Estimates, from a fitted model

Columns: ML-estimated band gap [eV]; ML-estimated melting point [K]; ML-estimated heat of formation [eV/atom]; ML-estimated incompressibility [gigapascals]; ML-estimated volume per atom [Å³/atom]
K2.97Rb0.03Ta2GeTe11 = 0.82, 912, -0.54, 18.2, 33.9
Li2H9Re = 5.00, 552, -0.20, 22.5, 8.49
MgAl0.1Sc1.9S4 = 3.04, 1836, -2.0, 80, 21.3
Sr2BaWO6 = 3.67, 2320, -3.0, 108, 15.35
InMn(CuTe2)2 = 1.12, 1003, -0.33, 44.7, 28.5
SiAg2HgS4 = 2.20, 1131, -0.42, 58, 22.0
Li1.01Cu0.99ZnSnS4 = 1.82, 1217, -0.8, 58, 20.5
LiNb0.44Ta0.56O3 = 4.04, 1674, -2.9, 128, 10.55
VZn2SbSe6 = 1.27, 1026, -0.57, 30.8, 24.7
Sb2CdSn = 0.09, 679, -0.05, 47.9, 33.9
BaFeSO = 1.20, 1670, -1.9, 63, 20.6
Mn14AgS6F16 = 4.32, 1274, -2.2, 73, 15.04
Mg0.9Zn0.1SiAs2 = 1.94, 1282, -0.38, 67, 23.0
V2Sn2O7 = 1.70, 1948, -2.2, 198, 11.06
TmCu2.8Ag0.2Te3 = 0.36, 1292, -0.62, 53, 23.2
Sm3HoIn3SbP6 = 0.70, 1582, -1.0, 76, 23.8